Estimated by a model fitted to DFT

Within ML-predicted r2SCAN+rVV10, P6/mmm TaB2(0001) on Pnma GdAlO3(110) (remark: this method failed a lab check: work of separation) is found to have a work of separation of 1.94 J/m².

Within ML-predicted r2SCAN+rVV10, P-6m2 WN(10-10) on Pm-3m LaSn3(110) is found to have a work of separation of 1.35 J/m².

Ni(111) on Li2CO3(001) (zabuyelite structure) was studied in ML-predicted r2SCAN+rVV10 (remark: this method failed a lab check: a work of adhesion's change between two substrates), where its work of separation equals 0.5 J/m².

P63/mmc Cd(10-11) on F-43m InAs(100) was studied in ML-predicted r2SCAN+rVV10 (remark: this method failed a lab check: work of separation), where its work of separation equals 1.1 J/m².

Within ML-predicted r2SCAN+rVV10, P-31m Li2ZrF6(10-10) on P2/c InNbO4(110) is found to have a work of separation of 0.59 J/m².

Cmcm ScSi(111) on R-3m MoB2(10-11) was studied in ML-predicted r2SCAN+rVV10, where its work of separation equals 3.16 J/m².

a SrCN₂(11-20)/ScAlN₂(110) [wurtzite (10-10)] junction was studied in ML-predicted r2SCAN+rVV10, where its work of separation equals 1.33 J/m².

a CrB(010)/Tl(10-11) junction was studied in ML-predicted r2SCAN+rVV10, where its work of separation equals 2.13 J/m².